| Crystal | Space group | System | Method | Remark | Result |
|---|---|---|---|---|---|
| ordered Sc0.25Ga0.75N | Cm | point defect Cu_i | an ML model of the study of a defect (r2SCAN, against HSE06's band edges) | further charges may be stable | ΔHf of the defect at EF = E_VBM + Eg/2 in its most favorable growth limit 2.71 eV |
| GeIrSe | P2_1 | point defect H_i, under the most favorable growth conditions for the defect | ML-r2SCAN with HSE06 band edges | further charges may be stable | formation energy (EF = Eg/2) 1.21 eV |
| wurtz-stannite copper cadmium tin sulfide | - | point defect V_Cd, under the most favorable growth conditions for the defect | ML-r2SCAN with HSE06 band edges | further charges may be stable | formation energy (EF = Eg/2) 1.47 eV |
| NaKTe | Pnma | point defect K_Na, under the most favorable growth conditions for the defect | ML-r2SCAN+rVV10 with HSE06 band edges | further charges may be stable | formation energy (EF = Eg/2) 0.24 eV |
| calcium metaantimonate | P-31m | point defect Fe_Sb, under the most favorable growth conditions for the defect | ML-r2SCAN with HSE06 band edges | further charges may be stable | formation energy (EF = Eg/2) 1.92 eV |
| PbO | Pbcm | N on O's site, in the growth that favours it most | ML-r2SCAN+rVV10 with HSE06 band edges | further charges may be stable | formation energy (EF = Eg/2) 2.63 eV |
| CuScTeS | P3m1 | Cu on Sc's site, in the growth that favours it most | ML-r2SCAN+rVV10 with HSE06 band edges | further charges may be stable | formation energy (EF = Eg/2) 0.25 eV |
| Sr2Ti3O8 | C2/m | N on O's site, in the growth that favours it most | ML-r2SCAN with HSE06 band edges | further charges may be stable | formation energy (EF = Eg/2) 1.92 eV |
| Ga2MgO2S2 | R-3m | point defect V_Mg, under the most favorable growth conditions for the defect | ML-r2SCAN+rVV10 with HSE06 band edges | further charges may be stable | formation energy (EF = Eg/2) 3.23 eV |
| Li2CO3 | P-1 | interstitial Li, in the growth that favours it most | ML-r2SCAN with HSE06 band edges | further charges may be stable | formation energy (EF = Eg/2) 1.34 eV |
| Bi14O24S | Cm | point defect Cr_Bi | an ML model of the study of a defect (r2SCAN, against HSE06's band edges) | further charges may be stable | ΔHf of the defect at EF = E_VBM + Eg/2 in its most favorable growth limit 1.29 eV |
| InBe2LiTe4 | I-4 | point defect Na_Be | an ML model of the study of a defect (r2SCAN, against HSE06's band edges) | further charges may be stable | ΔHf of the defect at EF = E_VBM + Eg/2 in its most favorable growth limit 0.78 eV |
| Ga4GeS4 | Pa-3 | point defect As_S | an ML model of the study of a defect (r2SCAN, against HSE06's band edges) | further charges may be stable | ΔHf of the defect at EF = E_VBM + Eg/2 in its most favorable growth limit 0.78 eV |
| CuLa3GeS7 | P6_3 | point defect Zr_La, under the most favorable growth conditions for the defect | ML-r2SCAN with HSE06 band edges | further charges may be stable | formation energy (EF = Eg/2) 0.99 eV |
| VCa5P4 | P3m1 | point defect In_Ca | an ML model of the study of a defect (r2SCAN+rVV10, against HSE06's band edges) | further charges may be stable | ΔHf of the defect at EF = E_VBM + Eg/2 in its most favorable growth limit 0.90 eV |
| ZnSeS2 | Ama2 | point defect Zn_S, under the most favorable growth conditions for the defect | ML-r2SCAN+rVV10 with HSE06 band edges | further charges may be stable | formation energy (EF = Eg/2) 2.45 eV |
| ordered Mg0.5Zn0.5O | Cm | point defect Zn_i, under the most favorable growth conditions for the defect | ML-r2SCAN with HSE06 band edges | further charges may be stable | formation energy (EF = Eg/2) 1.73 eV |
| silver bifluoride | I4/mcm | point defect Cd_Ag | an ML model of the study of a defect (r2SCAN, against HSE06's band edges) | further charges may be stable | ΔHf of the defect at EF = E_VBM + Eg/2 in its most favorable growth limit 0.55 eV |
| Zr7Mg2Sr2P2O23 | R-3 | point defect Sr_i, under the most favorable growth conditions for the defect | ML-r2SCAN with HSE06 band edges | further charges may be stable | formation energy (EF = Eg/2) 2.68 eV |
| BiSb3Te6 | R-3m | point defect C_Te, under the most favorable growth conditions for the defect | ML-r2SCAN+rVV10 with HSE06 band edges | further charges may be stable | formation energy (EF = Eg/2) 3.69 eV |
| PbLi2S2 | P-3m1 | point defect P_S | an ML model of the study of a defect (r2SCAN, against HSE06's band edges) | further charges may be stable | ΔHf of the defect at EF = E_VBM + Eg/2 in its most favorable growth limit 0.71 eV |
| Cu4ZnCs2O5 | P2_1/m | point defect Sr_Cu, under the most favorable growth conditions for the defect | ML-r2SCAN with HSE06 band edges | further charges may be stable | formation energy (EF = Eg/2) 2.10 eV |
| ordered Sb2Se1.5S1.5 | Pmc2_1 | point defect O_Sb, under the most favorable growth conditions for the defect | ML-r2SCAN+rVV10 with HSE06 band edges | further charges may be stable | formation energy (EF = Eg/2) 1.31 eV |
| BeCd2S3 | Cmc2_1 | point defect Be_Cd, under the most favorable growth conditions for the defect | ML-r2SCAN with HSE06 band edges | further charges may be stable | formation energy (EF = Eg/2) 0.34 eV |